- rubidium plutonium sulfide RbPuS₂ (space group R3̄m): ML-r2SCAN+rVV10 shifted to the HSE06 gap refractive index at 589 nm 2.44
- iron rhodium chromium oxide Fe₂RhCrO₆ (space group Pna2₁): ML-r2SCAN+U volume 10.5 Å³/atom